Machine-learning estimates, not calculations

With surrogate r2SCAN+rVV10, we obtain for orthorhombic AlInN2(100) [wurtzite (11-20)] on a perovskite GdScO3(001) substrate an ideal work of separation (W_sep) of 2.75 J/m2. With surrogate r2SCAN+rVV10, we obtain for P63/mmc SrIn2P2(0001) on R-3m CuGaO2(01-12) an ideal work of separation (W_sep) of 1.03 J/m2. With surrogate r2SCAN+rVV10, we obtain for Tl(0001) on Al2O3(0001) (corundum structure) (remark: this method failed a lab check: a work of adhesion's change between two substrates) a separation work of 0.64 J/m2. Calculations on orthorhombic InS(101) on a hexagonal GaN(10-10) substrate with surrogate r2SCAN+rVV10 yield an ideal work of separation (W_sep) of 1.4 J/m2. With surrogate r2SCAN+rVV10, we obtain for C49 ZrSi2(001) on a bcc W(100) substrate an ideal work of separation (W_sep) of 4.87 J/m2. With surrogate r2SCAN+rVV10, we obtain for P-3m1 PtSe2(0001) on P21/c Co2Al9(101) an ideal work of separation (W_sep) of 1.32 J/m2. With surrogate r2SCAN+rVV10, we obtain for cubic Dy2O3(110) on a sulvanite-type Cu3VSe4(110) substrate an ideal work of separation (W_sep) of 0.93 J/m2. With surrogate r2SCAN+rVV10, we obtain for C2/m TaSb2(001) on P42/mnm V8N(100) an ideal work of separation (W_sep) of 4.18 J/m2. With surrogate r2SCAN+rVV10, we obtain for trigonal SrMg2As2(10-11) on a rhombohedral Sr2NI(0001) substrate an ideal work of separation (W_sep) of 0.22 J/m2. Calculations on B2 TiTc(111) on a zinc-blende AlSb(111)A substrate with surrogate r2SCAN+rVV10 (remark: this method failed a lab check: work of separation) yield an ideal work of separation (W_sep) of 3.85 J/m2. With surrogate r2SCAN+rVV10, we obtain for orthorhombic TiSi(210) on a tetragonal Nb4N5(001) substrate an ideal work of separation (W_sep) of 1.87 J/m2. Calculations on hexagonal Be(0001) on an orthorhombic GeSe(100) substrate with surrogate r2SCAN+rVV10 (remark: this method failed a lab check: work of separation) yield an ideal work of separation (W_sep) of 0.57 J/m2. With surrogate r2SCAN+rVV10, we obtain for tetragonal Nb5Se4(100) on a tetragonal CuInS2(101) substrate (remark: this method failed a lab check: work of separation) an ideal work of separation (W_sep) of 0.64 J/m2. With surrogate r2SCAN+rVV10, we obtain for cubic TiRu(110) on a cubic YMg(111) substrate an ideal work of separation (W_sep) of 2.7 J/m2. With surrogate r2SCAN+rVV10, we obtain for cubic Ir(110) on a cubic GaP(111)A substrate (remark: this method failed a lab check: work of separation) an ideal work of separation (W_sep) of 3.34 J/m2. Calculations on Cd(0001) on Zr-ended CaZrO3(010) (orthorhombic perovskite structure) with surrogate r2SCAN+rVV10 (remark: this method failed a lab check: a work of adhesion's change between two substrates) yield a separation work of 0.68 J/m2. With surrogate r2SCAN+rVV10, we obtain for P6/mmm AlB2(0001) on P4/nmm LaOF(101) (remark: this method failed a lab check: work of separation) an ideal work of separation (W_sep) of 1.22 J/m2. With surrogate r2SCAN+rVV10, we obtain for pyrochlore Bi2Ru2O7(110) on a zinc-blende BeTe(110) substrate (remark: this method failed a lab check: work of separation) an ideal work of separation (W_sep) of 1.4 J/m2. Calculations on I4/mmm Pt2Si(112) on P21212 Pd7Se4(010) with surrogate r2SCAN+rVV10 yield an ideal work of separation (W_sep) of 2.36 J/m2. With surrogate r2SCAN+rVV10, we obtain for rhombohedral RbErO2(0001) on a rhombohedral NaErS2(0001) substrate an ideal work of separation (W_sep) of 1.01 J/m2. Calculations on orthorhombic Pt2Ge3(100) on a CrB-type TaB(001) substrate with surrogate r2SCAN+rVV10 yield an ideal work of separation (W_sep) of 3.79 J/m2. Calculations on C2/m Ni3Sn4(001) on P4/nmm PaAs2(001) with surrogate r2SCAN+rVV10 yield an ideal work of separation (W_sep) of 1.46 J/m2. With surrogate r2SCAN+rVV10, we obtain for Bi(0001) on W2C(111) (ζ-Fe2N structure) (remark: this method has passed no lab check, and failed one on pairs that react) a separation work of 1.92 J/m2. With surrogate r2SCAN+rVV10, we obtain for Fm-3m LiI(110) on Fm-3m CdF2(110) an ideal work of separation (W_sep) of 0.84 J/m2. Calculations on P-4m2 InGaAs2(001) [zincblende (100)] on F-43m CuBr(110) with surrogate r2SCAN+rVV10 yield an ideal work of separation (W_sep) of 0.54 J/m2. With surrogate r2SCAN+rVV10, we obtain for Cmcm FeAl6(001) on Pm-3m Ni3Ge(110) an ideal work of separation (W_sep) of 4.51 J/m2. Calculations on hexagonal LaGa2(0001) on an orthorhombic Pt3Ge2(001) substrate with surrogate r2SCAN+rVV10 yield an ideal work of separation (W_sep) of 2.77 J/m2. With surrogate r2SCAN+rVV10, we obtain for trigonal Zr5Te6(10-10) on a tetragonal Ba2PbO4(112) substrate (remark: this method failed a lab check: work of separation) an ideal work of separation (W_sep) of 2.49 J/m2. Calculations on orthorhombic V3B4(001) on a cubic Nb3Sn(110) substrate with surrogate r2SCAN+rVV10 yield an ideal work of separation (W_sep) of 5.15 J/m2. With surrogate r2SCAN+rVV10, we obtain for fcc Ag(100) on a CsCl-type LiTl(110) substrate an ideal work of separation (W_sep) of 1.68 J/m2. With surrogate r2SCAN+rVV10, we obtain for Fddd Ag2SeO4(011) on P42/mnm MnF2(100) an ideal work of separation (W_sep) of 0.62 J/m2. With surrogate r2SCAN+rVV10, we obtain for rhombohedral Ti2O3(11-20) on a tetragonal Nb4N5(100) substrate an ideal work of separation (W_sep) of 1.75 J/m2.